Surrogate-model predictions

{"compound": "4H-SiC", "space_group": "P63mc", "system": "Cr_i-F_i pair", "method": "estimated HSE06", "remark": "shallow levels aren't counted", "E_C − ε(0/-1) [eV]": 0.27}
{"compound": "wurtzite ZnO", "system": "single Fe atom replacing Zn as a nearest neighbour of substitutional Ti on the Zn site", "method": "ML-predicted HSE06", "remark": "shallow levels aren't counted", "transition level below conduction band (+3/+2) [eV]": 1.72}
{"compound": "orthorhombic Si2N2O", "system": "F on O's site next to Sr on Si's site", "method": "surrogate HSE06", "remark": "shallow levels aren't counted", "ε(+1/0) measured down from the conduction band edge [eV]": 5.49}
{"compound": "tetragonal SrTiO3", "system": "substitutional Mg on the Ti sublattice paired with Mn on the Ti site", "method": "ML-HSE06", "remark": "shallow levels aren't counted", "E_C − ε(+1/0) [eV]": 2.69}
{"compound": "alpha-quartz SiO2", "space_group": "P3221", "system": "iodine atom occupying an oxygen site paired with a potassium atom at an interstitial site", "method": "surrogate HSE06", "remark": "shallow levels aren't counted", "+2/0 thermodynamic level below the CBM [eV]": 3.06}
{"compound": "wurtzite AlN", "space_group": "P63mc", "system": "1NN complex of Hf substituting for Al with Mn at a site normally held by Al", "method": "ML-estimated HSE06", "remark": "shallow levels aren't counted", "+3/+2 level below the conduction band minimum [eV]": 5.6}
{"compound": "ceria (CeO2)", "space_group": "Fm-3m", "system": "Mg on Ce's site next to interstitial vanadium (V, which isn't a vacancy)", "method": "ML-hybrid DFT (HSE06)", "remark": "shallow levels aren't counted", "transition level below conduction band (+2/+1) [eV]": 1.97}
{"compound": "rhombohedral LaAlO3", "space_group": "R-3c", "system": "vacancy on the La sublattice as a nearest neighbour of substitutional Zr on the La site", "method": "ML-HSE06", "remark": "shallow levels aren't counted", "charge transition level (+2/+1) below the conduction band minimum [eV]": 5.16}
{"compound": "c-Si", "system": "Ag on Si's site next to P on Si's site", "method": "ML-HSE06", "remark": "shallow levels aren't counted", "ε(+1/0) measured down from the conduction band edge [eV]": 0.83}
{"compound": "bulk hexagonal BN", "system": "1NN complex of Cd occupying one B site with substitutional Ba on the B site", "method": "surrogate HSE06", "remark": "shallow levels aren't counted", "transition level below conduction band (+2/+1) [eV]": 5.21}
{"compound": "zinc-blende GaSb", "space_group": "F-43m", "system": "empty Ga lattice site and interstitial Na side by side", "method": "ML-HSE06", "remark": "shallow levels aren't counted", "charge transition level (-1/-2) below the conduction band minimum [eV]": 0.71}
{"compound": "monoclinic ZrO2", "space_group": "P21/c", "system": "one Ti atom in place of a host Zr atom next to substitutional K on the Zr site", "method": "ML-estimated HSE06", "remark": "shallow levels aren't counted", "distance of the 0/-1 level below the conduction band [eV]": 4.18}